{"formula": "Mo3Sc on amorphous Al2O3", "xc": "ML-r2SCAN", "remark": "a learned potential made the glass", "unrelaxed work of adhesion [J/m²]": 3.25}
{"formula": "Ba2In4Ge6O21 (100) surface", "sg": "I-4, tetragonal", "case": "from the bulk band edges", "xc": "ML-r2SCAN", "valence band maximum below the vacuum level [eV]": 7.56}
{"formula": "NiPd8Ag2", "sg": "C2/m", "case": "(40-1) surface", "xc": "ML-RPBE", "ΔE_O (RPBE) [eV]": 1.12}
{"formula": "ScV4Ga8", "sg": "I4/mmm, tetragonal", "xc": "ML-r2SCAN", "formation energy [eV atom⁻¹]": -0.35}
{"formula": "BaZnTi2O6 (010) surface", "sg": "C2/c, monoclinic", "xc": "ML-r2SCAN", "surface energy [J/m²]": 0.72}
{"formula": "Cs3Hf2Th4As9", "sg": "Cmc21, orthorhombic", "xc": "ML-HSE06", "optical permittivity ε_opt": 9.0}
{"formula": "Co3CuC (111) surface", "sg": "Pm-3m, cubic", "xc": "ML-r2SCAN", "WF [eV]": 5.18}
{"formula": "non-crystalline (HfO2)0.583(SiO2)0.274(Y2O3)0.12(Ta2O5)0.023", "xc": "ML-r²SCAN+rVV10", "remark": "a learned potential made the glass", "modulus of elasticity [GPa]": 117}
{"formula": "Sn0.03125Si0.96875/Ge0.96875Si0.03125 heterojunction, coherently strained to (001)-oriented Si0.25Ge0.75", "xc": "ML-HSE06 + spin-orbit coupling", "remark": "this method failed a lab check", "valence band offset (first layer relative to the second layer) [eV]": -0.58}
{"formula": "Ru(0001)–1L-α-In2Se3 (tetrahedral In down) interface", "xc": "ML-r²SCAN+rVV10", "rigid work of separation [J/m²]": 2.20}
{"formula": "ordered GaSb0.75As0.25", "sg": "P-43m, cubic", "case": "point defect Sn_As", "xc": "ML-r²SCAN+rVV10 with HSE06 band edges", "remark": "further charges may be stable", "acceptor ionization energy (0/-) [eV]": 0.00}
{"formula": "amorphous Zr42Ta41Mo17 oxide", "xc": "ML-r²SCAN+rVV10", "remark": "a learned potential made the glass", "modulus of elasticity [GPa]": 96}